{"formula": "In(101) on PdCoO2(01−12) (delafossite structure)", "xc": "ML-r2SCAN+rVV10", "remark": "this method failed a lab check", "reversible work per unit area to separate the interface into two free surfaces [J/m^2]": 1.65}
{"formula": "amorphous SmBN2 in contact with GaN", "xc": "ML-r2SCAN with hybrid band edges", "remark": "a learned potential made the glass; this method failed a lab check; 4f levels left out", "conduction band offset (barrier for electrons) [eV]": 0.84}
{"formula": "Y3HfC4", "sg": "Cmmm", "xc": "ML-DFT-r2SCAN", "elastic shear modulus [GPa]": 96}
{"formula": "Y3InN", "sg": "Pm-3m", "case": "(100) surface", "xc": "ML-RPBE", "H adsorption energy (RPBE) [eV]": -0.82}
{"formula": "Sr2Mg9Sc6Zn8Au10", "sg": "P-4m2", "xc": "ML-DFT-r2SCAN", "electron-phonon resistivity at 300 K [μΩ·cm]": 38.1}
{"formula": "Ba3HfO5", "sg": "P4/nmm", "xc": "ML-DFT-r2SCAN", "average LTC at 300 K excluding isotope scattering, from r2SCAN Boltzmann transport calculations [W/m·K]": 1.59}
{"formula": "FrBa2Y5S22", "sg": "Cm", "xc": "ML-DFT-r2SCAN", "electron effective mass [m_e]": 0.97}
{"formula": "InGa4AgSe4S4", "sg": "P1", "case": "at 300 K", "xc": "ML-r2SCAN+rVV10", "phonon thermal conductivity of the isotopically pure crystal [W/m·K]": 2.34}
{"formula": "HgS/ZnS1−xSex (x = 0.625) (substrate: GaAs(110))", "xc": "ML-HSE06 + SOC", "remark": "this method failed a lab check", "electron barrier from HgS into ZnS0.375Se0.625 [eV]": 1.40}
{"formula": "Sr4Ti11O26", "sg": "P1", "xc": "ML-r2SCAN+rVV10", "elastic shear modulus [GPa]": 65}
{"formula": "single-layer SnO on a Cu(110) electrode", "xc": "ML-r2SCAN+rVV10 with HSE06 band edges", "remark": "this method failed a lab check", "n-type Schottky barrier height [eV]": 1.64}
{"formula": "Sr3Ca6MgZn2O12", "sg": "C2/m", "xc": "ML-r2SCAN+rVV10, without spin-orbit coupling, over all directions", "electron effective mass [m_e]": 0.46}
{"formula": "P19Ga30Se51 glass", "xc": "ML-r2SCAN+rVV10", "remark": "a learned potential made the glass", "density (d) [g cm⁻³]": 4.34}
{"formula": "NbGaGe", "sg": "P3212", "case": "(11-20)-oriented surface", "xc": "ML-RPBE", "O adsorption energy (RPBE) [eV]": -1.05}
{"formula": "ZnCuHg4S3O3", "sg": "Pbcm", "case": "vacancy on the S sublattice, in the growth that favours it most", "xc": "ML-r2SCAN+rVV10 with HSE06 band edges", "remark": "further charges may be stable", "formation energy ΔEf with the Fermi level at the center of the bandgap [eV]": 0.61}
{"formula": "Pd3Te2(110)/hexagonal MoTe2(0001)", "xc": "ML-r2SCAN+rVV10 with HSE06 band edges", "remark": "this method failed a lab check", "n-type Schottky barrier height [eV]": 0.51}
{"formula": "Ge25As19Te33Si23 glass", "xc": "ML-r2SCAN+D3", "remark": "a learned potential made the glass", "predicted gap without tail states [eV]": 1.17}
{"formula": "Dy2PdGeO6", "sg": "P42/mnm", "case": "neutral vacancy on the O sublattice, O-rich", "xc": "ML-DFT-r2SCAN", "E_f [eV]": 3.79}
{"formula": "Cd2GeTe2Se", "sg": "R3m", "case": "(01-12) surface, from the bulk band edges", "xc": "ML-r2SCAN+rVV10", "ionization potential [eV]": 5.19}
{"formula": "β-Al1.25In0.25Ga0.5O3/β-Al0.75In0.5Ga0.75O3 on β-In0.25Ga1.75O3(010)", "xc": "an ML model of a dielectric-dependent hybrid + SOC", "remark": "this method failed a lab check", "electron barrier from β-Al1.25In0.25Ga0.5O3 into β-Al0.75In0.5Ga0.75O3 [eV]": -0.71}
{"formula": "Re2MnB2", "sg": "P-3m1", "case": "(01-11) surface", "xc": "an ML model of the study of adsorption in HSE06+D4 (starting from r2SCAN's structures)", "HSE06+D4 adsorption energy of hydrogen [eV]": -1.01}
{"formula": "I4/mmm SrO2(001) on R3m Sb2TeSe2(0001)", "xc": "ML-r2SCAN+rVV10 with HSE06 band edges", "hole barrier from SrO2 into Sb2TeSe2 [eV]": -1.02}
{"formula": "Cu2Sb/H-terminated diamond(110)", "xc": "ML-r2SCAN with HSE06 band edges", "remark": "this method failed a lab check", "n-type Schottky barrier height [eV]": 4.91}
{"formula": "GeNb2O7", "sg": "Pnna", "case": "interstitial Ru", "xc": "an ML model of the study of a defect (r2SCAN, against HSE06's band edges)", "remark": "further charges may be stable", "mid-gap defect formation energy in the most favourable chemical-potential limit [eV]": -0.24}